Rough figures, taken from calculations and perturbed at random

We ran approximate HSE06 on a nearest-neighbor pair of F on the O site and C replacing an O atom in monoclinic HfO2 [P21/c] and found that its energy of the +2/-1 transition above the valence band top is 2.73 eV.